Estimated by a model fitted to DFT

Q: What does ML-predicted HSE06 give for the oxygen-oxygen pair (O_{i}–O_{Hf}) in m-hafnium oxide?
A: The complex binding energy (O_{Hf} (q = +1) + O_{i} (q = +1) ⇌ (O_{Hf}-O_{i}) (q = +2), positive = bound) is 1.14 eV.

Q: What does ML-predicted HSE06 give for the fluorine-vacancy pair (F_{i}–Vac_{C}) in 4H-silicon carbide?
A: The complex binding energy (Fermi energy at mid-gap, positive = bound) is 2.82 eV.

Q: What does ML-HSE06 give for the copper-titanium pair (Cu_{i}–Ti_{Si}) in silicon-I?
A: The complex binding energy (Fermi energy at the conduction band edge, positive = bound) is 0.29 eV.

Q: What does ML-HSE06 give for the copper-phosphorus pair (Cu_{i}–P_{Zn}) in cubic zinc selenide?
A: The complex binding energy (Fermi energy at the conduction band edge, positive = bound) is 0.93 eV.